Q: What does ML-HSE06 hybrid DFT give for a N-on-Na antisite defect in monoclinic Na<sub>5</sub>V<sub>2</sub>N<sub>5</sub> (C2/m) (remark: further charges may be stable)?
A: The (0/−) charge transition level above the VBM is 1.6 eV.

Q: What does ML-HSE06 hybrid DFT give for a W dopant on a Ta site in monoclinic InTaO<sub>4</sub> (P2/c) (remark: further charges may be stable)?
A: The (0/−) charge transition level above the VBM is 4.6 eV.

Q: What does ML-r2SCAN with HSE06 band edges give for a C dopant on an O site in rhombohedral RbDyO<sub>2</sub> (R-3m) (remark: further charges may be stable; 4f levels left out)?
A: The (0/−) charge transition level above the VBM is 3.4 eV.

Task: estimate the ML-HSE06 hybrid DFT result for a Ru dopant on a Hf site in orthorhombic HfO<sub>2</sub> (Pca2<sub>1</sub>) (remark: further charges may be stable).
Answer: (0/−) charge transition level above the VBM 2.3 eV